Estimates for ideal, clean interfaces

crystal & functional & remark & separation work [J m⁻²] \\
\hline
PdSi(101) [Pnma] grown on Cs2Se3(110) [Cmc2_1] & surrogate r2SCAN+rVV10 & this method failed a lab check: work of separation & 0.8 \\
SrCaSn(001) [Pnma] grown on SnO(001) [P4/nmm] & surrogate r2SCAN+rVV10 & - & 0.5 \\
Pm-3m ZrRu(100) on P-6m2 GaSe(0001) & surrogate r2SCAN+rVV10 & this method failed a lab check: work of separation & 2.1 \\
Cmcm CaAg(010) on R-3c GaF3(01-12) & surrogate r2SCAN+rVV10 & this method failed a lab check: work of separation & 1.7 \\
Zr2Ni(101) [I4/mcm] grown on CoSn(10-10) [P6/mmm] & surrogate r2SCAN+rVV10 & - & 3.4 \\
C2/m Ti8Se3(001) on I-42d CuInS2(110) & surrogate r2SCAN+rVV10 & this method failed a lab check: work of separation & 2.3 \\
Fm-3m Co2FeAl(111) on F-43m BAs(110) & surrogate r2SCAN+rVV10 & this method failed a lab check: work of separation & 2.8 \\
YRh2(100) [Fd-3m] grown on SrPd2(100) [Fd-3m] & surrogate r2SCAN+rVV10 & - & 3.6 \\